Output of a DFT surrogate for possibly hypothetical materials (not first-principles results).

With ML-r2SCAN meta-GGA, we obtain for monoclinic GdCuAl (space group C2) an enthalpy of formation of -0.42 eV atom⁻¹. Calculations on hexagonal VAlS (space group P63mc) with ML-r2SCAN+rVV10 yield an enthalpy of formation of -0.69 eV atom⁻¹.